Machine-learning estimates, not calculations

With ML-r2SCAN+rVV10, we obtain for cubic CoGa(110) covered by face-centered cubic aluminum(110) a work of separation of 3.23 J/m².
With ML-r2SCAN+rVV10, we obtain for rhombohedral RbTmS₂(0001) covered by CuAu-I-type platinum manganese (001) (remark: this method failed a lab check: work of separation) a work of separation of 0.38 J/m².
Calculations on Pnma LaScO3(001) on F-43m GaN(110) with ML-r2SCAN+rVV10 yield a work of separation of 2.41 J/m².
Calculations on orthorhombic molybdenum digermanide (001) covered by CdI2-type palladium ditelluride (0001) with ML-r2SCAN+rVV10 yield a work of separation of 1.82 J/m².
With ML-r2SCAN+rVV10, we obtain for I41/a CaWO4(001) on Pm-3m TlCl(110) a work of separation of 0.34 J/m².
With ML-r2SCAN+rVV10, we obtain for NaCl-type lithium iodide (100) covered by tetragonal tungsten monoboride (112) (remark: this method failed a lab check: work of separation) a work of separation of 0.71 J/m².
With ML-r2SCAN+rVV10, we obtain for tetragonal diplatinum silicide (112) covered by cubic niobium carbide (100) a work of separation of 2.01 J/m².
Calculations on hexagonal nickel antimonide (101̄1) covered by cubic LuMg(100) with ML-r2SCAN+rVV10 yield a work of separation of 3.57 J/m².
Calculations on tetragonal dititanium nitride (210) covered by face-centered cubic rhodium(100) with ML-r2SCAN+rVV10 yield a work of separation of 5.27 J/m².
With ML-r2SCAN+rVV10, we obtain for orthorhombic bismuth sulfide (100) covered by B1 holmium monosulfide (100) (remark: this method failed a lab check: work of separation) a work of separation of 1.12 J/m².
Calculations on cubic mercuric fluoride (100) covered by cubic ScPd₃(110) with ML-r2SCAN+rVV10 (remark: this method failed a lab check: work of separation) yield a work of separation of 3.97 J/m².
Calculations on cubic Laves phase MgCu₂(110) covered by monoclinic zirconium tritelluride (001) with ML-r2SCAN+rVV10 yield a work of separation of 1.26 J/m².